TaPd (0 0 1) [Pmma, #51] by an ML model of the study of adsorption in HSE06+D4 (starting from r²SCAN's structures) -> adsorption energy of H by HSE06+D4 -0.77 eV
CaPd(PO4)2 (10-10) [P-3, #147] by ML-RPBE -> adsorption energy of O by RPBE 3.37 eV
Ir8Sb (3 0 1) [I4/mmm, #139] by an ML model of the study of adsorption in HSE06 (starting from r²SCAN's structures) -> adsorption energy of F by HSE06 0.40 eV
Cu6Zn5 (1 0 2) [C2/c, #15] by ML-BEEF-vdW, on RPBE's structures -> adsorption energy of H by BEEF-vdW -0.06 eV